These calculated values have been blurred a little, so none is exact.

The predicted Ev(Mo₀.₇₅W₀.₂₅Se₂) - Ev(BiOCl) for 1L-BiOCl/1L-MoₓW₁₋ₓSe₂ (x = 0.75) (remark: this method failed a lab check: barrier for holes), using approximate r2SCAN+rVV10 with HSE06 band edges, is 2.51 eV.
Estimated Ev(MoSSe) - Ev(phosphorene) for phosphorene on MoSSe (remark: this method failed a lab check: barrier for holes) (approximate r2SCAN+rVV10 with HSE06 band edges): about 0.3 eV.
For 1L-PtSeTe/1L-PtSSe (remark: this method failed a lab check: barrier for holes), approximate r2SCAN+rVV10 with HSE06 band edges gives the Ev(PtSSe) - Ev(PtSeTe) as about -1.4 eV.
As for 1L-PdS₂/1L-PtTe₂ (remark: this method failed a lab check: barrier for holes), the Ev(PtTe₂) - Ev(PdS₂) with approximate r2SCAN+rVV10 with HSE06 band edges comes out at about 1.6 eV.
For 1L-BN/1L-MoₓW₁₋ₓS₂ (x = 0.5) (remark: this method failed a lab check: barrier for holes), the approximate r2SCAN+rVV10 with HSE06 band edges Ev(Mo₀.₅W₀.₅S₂) - Ev(BN) is about 0.43 eV.
In approximate r2SCAN+rVV10 with HSE06 band edges, the Ev(WSi₂N₄) - Ev(MoSSe) associated with 1L-MoSSe/1L-WSi₂N₄ (remark: this method failed a lab check: barrier for holes) is -0.2 eV.
The approximate r2SCAN+rVV10 with HSE06 band edges number for the Ev(SnSb₂Te₄) - Ev(PtSSe) of PtSSe on SnSb2Te4 (remark: this method failed a lab check: barrier for holes) is about 0.99 eV.
For reference, the approximate r2SCAN+rVV10 with HSE06 band edges Ev(WSSe) - Ev(Mo₀.₂₅W₀.₇₅Te₂) for 1L-MoₓW₁₋ₓTe₂ (x = 0.25)/1L-WSSe (remark: this method failed a lab check: barrier for holes) is -0.2 eV.
In the case of 1L-HfSe₃/1L-SnS₂ (remark: this method failed a lab check: barrier for holes), the Ev(SnS₂) - Ev(HfSe₃) from approximate r2SCAN+rVV10 with HSE06 band edges is -1.65 eV.
In the approximate r2SCAN+rVV10 with HSE06 band edges description of 1L-HfS₃/1L-BiOI (remark: this method failed a lab check: barrier for holes), the Ev(BiOI) - Ev(HfS₃) is about -0.5 eV.
For a system consisting of 1L-PbI₂/1L-ZrS₂ (remark: this method failed a lab check: barrier for holes), the approximate r2SCAN+rVV10 with HSE06 band edges Ev(ZrS₂) - Ev(PbI₂) is -0.18 eV.
For 1L-PtSe₂/1L-Sb₂Te₃ (remark: this method failed a lab check: barrier for holes), the approximate r2SCAN+rVV10 with HSE06 band edges Ev(Sb₂Te₃) - Ev(PtSe₂) is about 0.86 eV.
Density functional theory with approximate r2SCAN+rVV10 with HSE06 band edges puts the Ev(PtSTe) - Ev(Mo₀.₇₅W₀.₂₅Te₂) for Mo0.75W0.25Te2 on PtSTe (remark: this method failed a lab check: barrier for holes) at -0.2 eV.
